Surrogate-model predictions (not first-principles results)

TlAlSiO4 (P21/c) | ML-r2SCAN+rVV10 | electron band mass: 0.80 m0